## hexagonal SrAl2P2 in P63/mmc
ML-DFT (r2SCAN) results
remark: without LO-TO splitting
highest optical phonon frequency at Γ: 429 cm⁻¹

## monoclinic NbV2C3Mo6 in P21
ML-DFT (r2SCAN) results
plasma energy: 3.88 eV

## YCu2 on a GaSb(100) substrate
ML-r²SCAN with HSE06 band edges results
remark: this method failed a lab check
ΦBn: 0.09 eV

## hexagonal Gd2CdO4 in P63/mmc
ML-DFT (r2SCAN) results
E_f: -2.93 eV per atom

## monoclinic La2GeS5 in P21/c, T = 300 K
ML-DFT (r2SCAN) results
lattice thermal conductivity κ_pure of isotopically pure material: 1.60 W m⁻¹ K⁻¹

## monoclinic rhodium diphosphide in P21/c, Na at an interstitial site (Na_i), under the most favorable growth conditions for the defect
ML-r²SCAN with HSE06 band edges results
remark: further charges may be stable
energy of defect formation with the Fermi level at the gap centre: 2.86 eV

## In0.0625Ga0.9375As0.8125Sb0.1875/Al0.625Ga0.375As0.25Sb0.75 on In0.25Ga0.75As(001)
ML-HSE06 + spin-orbit coupling results
remark: this method failed a lab check
barrier height for holes going from In0.0625Ga0.9375As0.8125Sb0.1875 to Al0.625Ga0.375As0.25Sb0.75: -0.32 eV

## trigonal Li2PtS3 in P-31m, T = 300 K
ML-r²SCAN+rVV10 results
lattice thermal conductivity κ_pure of isotopically pure material: 4.9 W m⁻¹ K⁻¹

## monoclinic Au2LaO4 in C2/c
ML-DFT (r2SCAN) results
hole eff. mass: 8.2 m₀

## anti-Ruddlesden–Popper Ca4Bi2O, Li substituting for Ca (Li_Ca)
ML-hybrid DFT (HSE06) results
remark: further charges may be stable
acceptor ionization energy (−1/0): 0.00 eV

## Y6Si2BiTl3 in C2/m
ML-r²SCAN+rVV10 results
plasma energy: 2.68 eV

## orthorhombic Bi6Te3As4Se12 in Pmmm
ML-r²SCAN+rVV10 results
E_f: -0.21 eV per atom